Approximate values: calculated results with some random noise added.

Q: What is the approximate PBE0 (0/1−) charge transition level above the VBM for Zn on Al's site next to a vacancy of N in wurtzite AlN (P63mc)? A: about 5.21 eV.
Using approximate DFT-r2SCAN, we find that the (1−/4−) charge transition level above the VBM for the P_Si-Si_Hf complex in HfSiO4 (hafnium(IV) silicate) (I41/amd) (remark: P_Si–Si_Hf(-4) may not be converged; the host may rearrange around P_Si–Si_Hf(-4)) is about 5.42 eV.
System: the C_N-V_N complex in hexagonal boron nitride (remark: C_N–v_N(+2) has rearranged away from the named sites); functional: approximate DFT-HSE06; (2+/1+) charge transition level above the VBM: 0.35 eV.
Within the approximate PBE0 approximation, the (3+/2+) charge transition level above the VBM for As on Si's site next to a vacancy of O in alpha-quartz SiO2 (P3221) (remark: As_Si–v_O(+3) may not be converged; the host may rearrange around As_Si–v_O(+2); As_Si–v_O(+2) may not be converged; at or just beyond a band edge in HSE06) takes the value 0.1 eV.
The (0/1−) charge transition level above the VBM that approximate PBE0 assigns to the point defect Al_Zr in baddeleyite (zirconium(IV) oxide) is 0.87 eV.
For F on O's site next to a vacancy of O in HfO2 (Pca21), approximate DFT-r2SCAN gives the (3+/2+) charge transition level above the VBM as about 2.7 eV.
The value we adopt for the approximate PBE0 (0/1−) charge transition level above the VBM of the Al_Si-Al_Si complex in beta-trisilicon tetranitride is 0.9 eV.
For the F_O-V_Ti complex in tetragonal strontium titanium trioxide (I4/mcm) (remark: sensitive to the host's soft mode; the perfect host can distort, which the reference lacks; the host may rearrange around F_O–v_Ti(+1); F_O–v_Ti can rearrange into a lower defect), we find the approximate DFT-HSE06 (1+/3−) charge transition level above the VBM to be about 1.13 eV.
